Surrogate-model predictions for known or invented materials (not calculations):

With ML-r2SCAN+rVV10, we obtain for Nb₄V₃SiSe₆N₃ in Pm an imaginary part of the interband dielectric function at 5 eV of 9.7.